# Properties predicted by machine learning for real and hypothetical materials

formula, space group, case, functional, remark, result
amorphous SiO2/HfO2 with an oxide layer of 50% Pb and 50% Ti, -, -, ML-r²SCAN, a learned potential made the glass; this method failed a lab check; the HfO2 is largely crystalline, Vth shift -0.487 V
Li8TaP7O24, R3, "Li migration by the interstitial mechanism, charge: 1, path: the easiest", ML-HSE06 on a learned potential's paths, -, Em 0.62 eV